Machine-learning estimates for real and hypothetical materials

Calculations on Sn2FeY6 (11-21) [P-62m] with ML-r2SCAN yield a surface energy of 1.08 J/m².
With ML-r2SCAN, we obtain for K3Na(WO4)2 [P-3m1] an ε(0) of 8.3.
Calculations on interstitial Cu in LuVO4 [I41/amd] with ML-r²SCAN with HSE06 band edges (remark: further charges may be stable) yield a (+/0) defect level above the top of the valence band of 3.65 eV.
With ML-r²SCAN+rVV10, we obtain for W(110) on C(0001) (graphite structure) (remark: this method failed a lab check) a reversible work per unit area to separate the interface into two free surfaces of 0.83 J/m².